Surrogate-model predictions for known or invented materials (not simulated directly):

Crystal  Method  Remark  Mass per unit volume [g/cc]
melt-quenched amorphous As₂₇Ge₂₇P₄Te₄₂  ML-r²SCAN+rVV10  a learned potential made the glass  5.18
melt-quenched amorphous Hf₀.₅₈Sr₀.₃La₀.₁₂O₁.₆₄  ML-r²SCAN+rVV10  a learned potential made the glass  7.39
amorphous P13Ge9Te33Ag45  ML-r²SCAN+rVV10  a learned potential made the glass  7.07
melt-quenched amorphous Si₀.₇₃B₀.₁₇Ge₀.₁O₁.₉₁₅  ML-r²SCAN+rVV10  a learned potential made the glass  2.31
melt-quenched amorphous Ga₀.₇₈Mg₀.₁₄Sn₀.₀₈O₁.₄₇  ML-r²SCAN+rVV10  a learned potential made the glass  5.16
amorphous P41Al36Ti23 oxynitride with 50% N  ML-r²SCAN+rVV10  a learned potential made the glass  3.22
melt-quenched amorphous Si₀.₆Sr₀.₄OxNy (N/(N+O) = 0.18)  ML-r²SCAN+rVV10  a learned potential made the glass  3.48
melt-quenched amorphous Hf₀.₄₁Zr₀.₃₃La₀.₂₆O₁.₈₇  ML-r²SCAN+rVV10  a learned potential made the glass  7.25
melt-quenched amorphous Y₀.₆₇Ta₀.₃₃O₁.₈₃  ML-r²SCAN+rVV10  a learned potential made the glass  6.44
amorphous Sn45Si42Al8Zn5 oxide  ML-r²SCAN+rVV10  a learned potential made the glass  4.35
melt-quenched amorphous Ge₂₀In₂₀S₂₃Sb₃₇  ML-r²SCAN+rVV10  a learned potential made the glass  5.45
a-Co₃₇Mo₄₃Si₂₀  ML-r²SCAN  a learned potential made the glass  8.73